Estimates, from a fitted model

Columns: ML-estimated electron affinity E_A [electronvolts]; ML-estimated melting point T_m [K]; ML-estimated energy gap [electron-volts]; ML-estimated volume per atom [Å³]; ML-estimated thermal conductivity [W/(m K)]
zinc tin nitride (Zn1.79Sn0.21N2): 3.86 1469 1.67 11.65 8.4
K2LiAg3C6N6: 2.65 544 3.92 20.3 1.28
Ca3Os2Se6S: 4.17 1357 0.54 22.9 1.15
BiCl4Rb: 2.87 677 3.50 30.7 0.451
SnH5CCl3Ta2 (Amm2, #38): 3.48 636 2.80 15.93 2.41
Ir0.67Sb0.1S1.9: 4.75 1448 1.38 17.07 7.8
zinc tin nitride (Zn1.54Sn0.46N2): 4.25 1563 1.42 12.34 22.4
CO6ISiCl3: 3.79 433 3.81 19.76 1.76